Ba2As2TeO9 [P-1]
functional: ML-r2SCAN
remark: without LO-TO splitting
ω_max(Γ): 897 cm-1

Sr4LaAl3WO13 [P1]
functional: ML-r2SCAN
remark: without LO-TO splitting
ω_max(Γ): 877 cm-1

LiMnO2 (lithium manganese(III) oxide) [Pm]
functional: ML-r2SCAN+U
remark: without LO-TO splitting
ω_max(Γ): 625 cm-1

WCdCa2O6 [R3]
functional: ML-HSE06
remark: without LO-TO splitting
ω_max(Γ): 826 cm-1